| Formula | Symmetry | Case | Functional | Remark | Transition level above valence band (0/-1) [eV] |
|---|---|---|---|---|---|
| Cu<sub>2</sub>FeGeS<sub>4</sub> | #82 | vacancy on the Fe sublattice | ML-DD-RSH-CAM | further charges may be stable | 1.1 |
| Sc<sub>4</sub>CO<sub>4</sub> | #36 | substitutional Cl on the O site | ML-HSE06 hybrid DFT | further charges may be stable | 2.3 |